Properties predicted by machine learning for real and hypothetical materials (not simulated directly).

When K0.5Ag0.5NbO3/LaAl0.75Sc0.25O3, strained to SrTiO3 (001) is calculated with an ML model of a dielectric-dependent hybrid + spin-orbit coupling (remark: this method failed a lab check), the conduction band lineup (LaAl0.75Sc0.25O3 measured from K0.5Ag0.5NbO3) is 3.01 eV.
When AgTaO3/Ba0.5Pb0.5HfO3, strained to SrZr0.25Ti0.75O3 (001) is calculated with an ML model of a dielectric-dependent hybrid + spin-orbit coupling (remark: this method failed a lab check), the conduction band lineup (Ba0.5Pb0.5HfO3 measured from AgTaO3) is 0.70 eV.
When NaTaO3/LaScO3, strained to Sr0.5Pb0.5Zr0.25Ti0.75O3 (001) is calculated with an ML model of a dielectric-dependent hybrid + spin-orbit coupling (remark: this method failed a lab check), the conduction band lineup (LaScO3 measured from NaTaO3) is 2.24 eV.
We ran an ML model of a dielectric-dependent hybrid + spin-orbit coupling on Sr0.5Pb0.5TiO3/K0.5Ag0.5Ta0.75Nb0.25O3, strained to Sr0.5Pb0.5Zr0.25Ti0.75O3 (001) (remark: this method failed a lab check) and found that its conduction band lineup (K0.5Ag0.5Ta0.75Nb0.25O3 measured from Sr0.5Pb0.5TiO3) is -0.12 eV.
When K0.5Ag0.5NbO3/LaSc0.25Y0.75O3, strained to SrSnO3 (001) is calculated with an ML model of a dielectric-dependent hybrid + spin-orbit coupling (remark: this method failed a lab check), the conduction band lineup (LaSc0.25Y0.75O3 measured from K0.5Ag0.5NbO3) is 3.62 eV.
We ran an ML model of a dielectric-dependent hybrid + spin-orbit coupling on La0.5Bi0.5Sc0.25Lu0.75O3/Sr0.5Pb0.5Zr0.75Sn0.25O3, strained to PbSnO3 (001) (remark: this method failed a lab check) and found that its conduction band lineup (Sr0.5Pb0.5Zr0.75Sn0.25O3 measured from La0.5Bi0.5Sc0.25Lu0.75O3) is 0.37 eV.
We ran an ML model of a dielectric-dependent hybrid + spin-orbit coupling on β-Al0.75In0.25GaO3/β-(Al0.625Ga0.375)2O3, strained to β-Ga2O3 (−201) (remark: this method failed a lab check) and found that its conduction band lineup (β-Al1.25Ga0.75O3 measured from β-Al0.75In0.25GaO3) is 0.49 eV.
We ran an ML model of a dielectric-dependent hybrid + spin-orbit coupling on Ba0.5Pb0.5TiO3/La0.5Bi0.5ScO3, strained to LaScO3 (001) (remark: this method failed a lab check) and found that its conduction band lineup (La0.5Bi0.5ScO3 measured from Ba0.5Pb0.5TiO3) is 1.26 eV.
We ran an ML model of a dielectric-dependent hybrid + spin-orbit coupling on Ca0.5Pb0.5Zr0.5Hf0.5O3/Ba0.5Sr0.5TiO3, strained to SrTiO3 (001) (remark: this method failed a lab check) and found that its conduction band lineup (Ba0.5Sr0.5TiO3 measured from Ca0.5Pb0.5Zr0.5Hf0.5O3) is -1.96 eV.
We ran an ML model of a dielectric-dependent hybrid + spin-orbit coupling on SrZrO3/KTaO3, strained to YLuO3 (001) (remark: this method failed a lab check) and found that its conduction band lineup (KTaO3 measured from SrZrO3) is -1.87 eV.
We ran an ML model of a dielectric-dependent hybrid + spin-orbit coupling on Y0.5Bi0.5ScO3/Sr0.5Pb0.5HfO3 on BiYO3(001) (remark: this method failed a lab check) and found that its conduction band lineup (Sr0.5Pb0.5HfO3 measured from Y0.5Bi0.5ScO3) is 0.24 eV.
We ran an ML model of a dielectric-dependent hybrid + spin-orbit coupling on BiAlO3/SrHfO3, strained to Sr0.5Pb0.5TiO3 (001) (remark: this method failed a lab check) and found that its conduction band lineup (SrHfO3 measured from BiAlO3) is 2.57 eV.